Surrogate-model predictions

SiC, As atom at an interstitial site carrying total charge -1, 3C / surrogate HSE06 / hopping barrier for long-range diffusion 1.85 eV
HfO2 (Pca21), vacancy-mediated N_O (V_O partner) with charge +1, polar orthorhombic / ML-predicted HSE06 / migration energy 1.29 eV
Y3Al5O12 (Ia-3d), migration of interstitial Fe, garnet, charge 0 / ML-predicted HSE06 / diffusion barrier 0.52 eV
wurtzite BeO, -1 state of the Ga_Be-V_Be pair / ML-r2SCAN / activation energy for migration 2.05 eV